Surrogate-model predictions

formula; space group; system; functional; remark; result
θ-Al2O3; C2/m; Ta_Al-Cu_i associate; ML-estimated HSE06 hybrid DFT; shallow levels aren't counted; transition level ε(+3/+2) measured from the VBM 3.42 eV
monoclinic Ga2O3; -; Ag_Ga-Al_Ga associate; estimated HSE06 hybrid DFT; shallow levels aren't counted; transition level ε(0/−1) measured from the VBM 1.51 eV
wurtzite AlN; -; N-vacancy-assisted migration of N-site P, triply positive; ML-estimated HSE06 hybrid DFT; -; migration barrier 3.54 eV
rutile TiO2; -; O-vacancy-assisted migration of O-site Se, net charge 0; ML-predicted r2SCAN meta-GGA; -; migration barrier 2.36 eV
hexagonal GaN; -; Be_i-Ga_i associate; ML-estimated HSE06 hybrid DFT; -; Eb ((Be_i–Ga_i)^•• from Be_i^•• + Ga_i^• + e⁻, energy cost of separating the pair) 0.09 eV
2H-MoS2; P6_3/mmc; N_S-Y_Mo associate; ML-estimated HSE06 hybrid DFT; shallow levels aren't counted; transition level ε(−1/−2) measured from the VBM 0.74 eV
wurtzite BeO; -; Ti hopping between interstitial positions, net charge +4; ML-predicted r2SCAN meta-GGA; -; migration barrier 2.43 eV
hexagonal La2O3; -; Al_La-Cl_O associate; estimated HSE06 hybrid DFT; shallow levels aren't counted; transition level ε(+1/0) measured from the VBM 4.85 eV
beta-Si3N4; P6_3/m; B_Si-C_N associate; ML-predicted HSE06 hybrid DFT; -; Eb (n-type limit, EF = Ec, energy cost of separating the pair) -0.94 eV
rhombohedral perovskite AlLaO3; -; Li_Al-Si_Al associate; ML-HSE06 hybrid DFT; shallow levels aren't counted; transition level ε(+1/0) measured from the VBM 0.78 eV
bixbyite Sc2O3; -; F hopping between interstitial positions, singly positive; ML-r2SCAN meta-GGA; -; migration barrier 2.19 eV
SiC; P63mc; S migration by the vacancy mechanism, 4H, on Si's site, paired with a vacancy of Si, charge -1; ML-estimated r2SCAN meta-GGA; -; migration barrier 4.41 eV
CoSi2; Fm-3m; Ru migration by the vacancy mechanism, fluorite-type, on Si's site, paired with a vacancy of Si; ML-estimated r2SCAN meta-GGA; -; migration barrier 2.02 eV
2H-WS2; -; Be_W-N_S associate; ML-HSE06 hybrid DFT; -; Eb ((Be_W–N_S)′′′ from Be_W′′ + N_S′, energy cost of separating the pair) -1 eV
monoclinic ZrO2; P2_1/c; La_Zr-Cr_i associate; surrogate HSE06 hybrid DFT; shallow levels aren't counted; transition level ε(+2/+1) measured from the VBM 2.1 eV
wurtzite ZnO; P6_3mc; Mn_Zn-N_O associate; surrogate HSE06 hybrid DFT; -; Eb (n-type limit, EF = Ec, energy cost of separating the pair) 0.16 eV
zinc blende GaP; -; Mo hopping between interstitial positions, singly positive; estimated HSE06 hybrid DFT; -; migration barrier 1.33 eV
monoclinic HfO2; P2_1/c; Ni_Hf-S_O associate; ML-predicted HSE06 hybrid DFT; shallow levels aren't counted; transition level ε(+2/0) measured from the VBM 2.24 eV
zircon-type HfSiO4; -; B_Hf-Mg_Si associate; ML-estimated HSE06 hybrid DFT; shallow levels aren't counted; transition level ε(+1/0) measured from the VBM 0.68 eV
ceria (CeO2); Fm-3m; Si on Ce's site next to interstitial N; estimated HSE06 hybrid DFT; -; Eb ((Si_Ce–N_i)^••••• from Si_Ce^× + N_i^•••••, energy cost of separating the pair) 1.95 eV
tetragonal TiSrO3; -; In hopping between interstitial positions, singly positive; ML-r2SCAN meta-GGA; -; migration barrier 1.05 eV
fluorite-type CaF2; -; F-vacancy-assisted migration of F-site Cl, singly negative; estimated r2SCAN meta-GGA; -; migration barrier 3.27 eV
GaSb; F-43m; Be migration by the interstitial mechanism, zinc-blende, charge 0; surrogate HSE06 hybrid DFT; -; migration barrier 0.74 eV
zinc blende BAs; -; B-vacancy-assisted migration of B-site Be, net charge -4; ML-predicted r2SCAN meta-GGA; -; migration barrier 3.38 eV